Surrogate-model predictions

formula & functional & work of separation [J/m²] \\
\hline
orthorhombic PtGe2(110)/cubic NdTe(100) stack & ML-predicted r2SCAN+rVV10 & 1.29 \\
tetragonal Ir3Si(101)/cubic LuRh2(111) stack & ML-predicted r2SCAN+rVV10 & 4.81 \\